Machine-learning estimates, not calculations

ML-HSE06 predicts that La on Hf's site next to P on O's site in monoclinic HfO2 in P21/c has a pair binding energy for Fermi energy at the conduction band edge (energy released on pairing) of -0.11 eV.